# Approximate values from a learned model for real and hypothetical materials (not first-principles results)

Task: estimate the ML-r2SCAN+rVV10 result for InSbSe(100) surface in No. 12.
Answer: ionization potential 5.31 eV

Q: What does ML-HSE06 + spin-orbit coupling give for the InAs–Cd0.6875Mg0.3125S0.75Te0.25 heterointerface on InP(001) (remark: this method failed a lab check)?
A: The CBO (second layer relative to the first layer) is 0.59 eV.

Task: estimate the ML-HSE06 + spin-orbit coupling result for the Mg0.8125Zn0.1875S–Al0.9375In0.0625Sb heterointerface on GaSb(001) (remark: this method failed a lab check).
Answer: VBO (first layer relative to the second layer) -2.12 eV

Q: What does ML-DFT-r2SCAN give for Sb12Ni in No. 148?
A: The predicted Eg is 0.00 eV.

Q: What does ML-DFT-r2SCAN give for Ti6Ga2N in No. 225?
A: The predicted Eg is 0.00 eV.

Q: What does ML-HSE06 + spin-orbit coupling give for the Ga0.5625Al0.4375Sb–AlP heterointerface on GaAs(001) (remark: this method failed a lab check)?
A: The CBO (second layer relative to the first layer) is -0.31 eV.

Task: estimate the ML-r2SCAN+rVV10 with HSE06 band edges result for P-3m1 MgI2(0001) on Fm-3m SrS(100).
Answer: VBO (film relative to the substrate) -1.64 eV

Task: estimate the ML-HSE06 + spin-orbit coupling result for the In0.125Al0.875As0.5625Sb0.4375–MgSe0.5625S0.4375 heterointerface on InP(001) (remark: this method failed a lab check).
Answer: CBO (second layer relative to the first layer) -0.07 eV

Q: What does ML-DFT-r2SCAN give for the Ga–Ge antisite pair in Ga3Ge in No. 59 (charge: 0)?
A: The formation energy of a close antisite pair is 0.04 eV.

Task: estimate the ML-DFT-r2SCAN result for ScV2Al4 in I4/mmm.
Answer: E_f -0.43 eV/atom

Q: What does ML-r2SCAN+rVV10 give for LiHgI2(010) surface in No. 2?
A: The ionization potential is 6.28 eV.

Q: What does ML-DFT-r2SCAN give for Y5Co2Ir in No. 140?
A: The shear modulus of elasticity is 19.4 GPa.